Surrogate-model predictions for real and hypothetical materials (not first-principles results):

With ML-r²SCAN+U and HSE06, we obtain for cesium gallium fluoride (CsGaF4) (space group P-62m) a high-frequency dielectric constant of 2.1.